## MnP-type rhodium monoarsenide
ML-r²SCAN results
interband ε2 at 1.5 eV: 19.0

## Ru4Sc4Te in P4/nmm
ML-r²SCAN results
interband ε2 at 1.5 eV: 21.6

## Ti4P in I-43m
ML-r²SCAN results
interband ε2 at 1.5 eV: 34.1

## CaCu2Si in Pmma
ML-r²SCAN results
interband ε2 at 1.5 eV: 18.2

## Ag2Ga2Al2Mg3 in P-3m1
ML-r²SCAN results
interband ε2 at 1.5 eV: 37.0

## Ba6La2Mg9Zn30Au7 in R-3
ML-r²SCAN results
interband ε2 at 1.5 eV: 31.8

## BaSr3Ni7P13 in Fddd
ML-r²SCAN results
interband ε2 at 1.5 eV: 11.7

## Mg3PtAl3Ge2 in P-62m
ML-r²SCAN results
interband ε2 at 1.5 eV: 20.9

## Sr2Au2Pt in P4/mbm
ML-r²SCAN results
interband ε2 at 1.5 eV: 15.2

## Ba3Pd3Sn in Cmcm
ML-r²SCAN results
interband ε2 at 1.5 eV: 16.4

## SnPt3Sr2As4 in P-4m2
ML-r²SCAN results
interband ε2 at 1.5 eV: 17.4

## Ru4IrZr3 in R-3m
ML-r²SCAN results
interband ε2 at 1.5 eV: 30.5

## Ru7Ir7Cu6InMg28 in P-3m1
ML-r²SCAN results
interband ε2 at 1.5 eV: 24.0

## Mg8Pd2Zn in C2/m
ML-r²SCAN results
interband ε2 at 1.5 eV: 26.8

## AuRhPdBa4 in C2/m
ML-r²SCAN results
interband ε2 at 1.5 eV: 15.2

## RuVTi in P4/nmm
ML-r²SCAN results
interband ε2 at 1.5 eV: 35.7